These calculated values have been blurred a little, so none is exact.

Result for ThOSe(001) (P4/nmm)/BaO(100) (Fm-3m), approximate r2SCAN+rVV10 level, work of interfacial separation: about 0.7 J m-2.
Question: For the CoAl(110)/rhombohedral trifluoride-structured AlF$_{3}$(01−12) interface (remark: this method failed a lab check: a work of adhesion's change between two substrates), what is the work of separation (WoS) in approximate r2SCAN+rVV10? Answer: 0.53 J m-2.
The approximate r2SCAN+rVV10 functional places the work of interfacial separation for Co(100) (Fm-3m)/BaSrTi$_{2}$O$_{6}$(110) (I4mm) [perovskite (100)] (remark: this method failed a lab check: work of separation) at about 2.54 J m-2.
For the work of interfacial separation of Cu$_{2}$HgGeS$_{4}$(001) (I-42m)/SrTiO$_{3}$(100) (Pm-3m), approximate r2SCAN+rVV10 yields about 0.93 J m-2.
Based on approximate r2SCAN+rVV10, the work of interfacial separation for SrS(100) (Fm-3m)/HfO$_{2}$(111) (Fm-3m) is estimated at about 0.40 J m-2.
For reference, the approximate r2SCAN+rVV10 work of interfacial separation for I4/mcm Mo5Si3(110) on Pbcn AlTaO4(010) (remark: this method failed a lab check: work of separation) is about 1.4 J m-2.
In this work, the work of interfacial separation for MgAg(111) (Pm-3m)/Tm(0001) (P6$_{3}$/mmc) at the approximate r2SCAN+rVV10 level is 2.43 J m-2.
The work of interfacial separation for Cmcm TiSi2(021) on P63/mcm Hf5Ge3(10-10), according to approximate r2SCAN+rVV10, is about 3.85 J m-2.
Note on BaSe(100) (Fm-3m)/YOF(0001) (R-3m): work of interfacial separation with approximate r2SCAN+rVV10 is about 0.11 J m-2.
Approximate r2SCAN+rVV10 predicts the work of interfacial separation for PtTe$_{2}$(0001) (P-3m1)/TiSb$_{2}$(112) (I4/mcm) to be about 0.27 J m-2.
The work of separation (WoS) that approximate r2SCAN+rVV10 assigns to the Na(110)/B-terminated aluminium diboride-structured ZrB$_{2}$(0001) interface is about 1.3 J m-2.
In the case of RbLaO$_{2}$(0001) (R-3m)/Cs$_{2}$TeBr$_{6}$(111) (Fm-3m), the work of interfacial separation from approximate r2SCAN+rVV10 is 0.19 J m-2.
The table lists the approximate r2SCAN+rVV10 work of interfacial separation for CaO$_{2}$(001) (I4/mmm)/Cd$_{2}$GeAs$_{4}$(001) (Pnma) as about 1.40 J m-2.
Turning to SrSn(010) (Cmcm)/CuAu$_{3}$(110) (Pm-3m), the approximate r2SCAN+rVV10 work of interfacial separation amounts to about 1.7 J m-2.
Approximate r2SCAN+rVV10 | CaGeN$_{2}$(001) (I-42d)/InGa$_{3}$N$_{4}$(010) (Cm) [wurtzite (11-20)] | work of interfacial separation | 3.3 J m-2
As for Ir$_{4}$Si$_{5}$(001) (P2$_{1}$/m)/SrGa$_{4}$(101) (I4/mmm), the work of interfacial separation with approximate r2SCAN+rVV10 comes out at 2.68 J m-2.
The work of separation (WoS) that approximate r2SCAN+rVV10 assigns to the Ag(111)/β-YF3-structured YF$_{3}$(001) interface (remark: this method failed a lab check: a work of adhesion's change between two substrates) is 0.2 J m-2.
Next is Sr$_{2}$Ge(001) (Pnma)/MgSe(100) (Fm-3m), where approximate r2SCAN+rVV10 puts the work of interfacial separation at 0.91 J m-2.
